Machine-learning estimates for real and hypothetical materials (not calculations).

We ran ML-r²SCAN on the dilute limit of As doping in Ti (space group P63/mmc, #194) and found that its enthalpy of dissolution of the solute from its elemental form is -1.67 eV.
When a dilute Zn solute in Pt (space group Fm-3m) is calculated with ML-r²SCAN, the enthalpy of dissolution of the solute from its elemental form is -1.56 eV.
When the dilute limit of Sn doping in Fe (space group P63/mmc, #194) is calculated with ML-r²SCAN, the enthalpy of dissolution of the solute from its elemental form is 0.64 eV.
When the dilute limit of S doping in A15 W is calculated with ML-r²SCAN, the enthalpy of dissolution of the solute from its elemental form is 2.31 eV.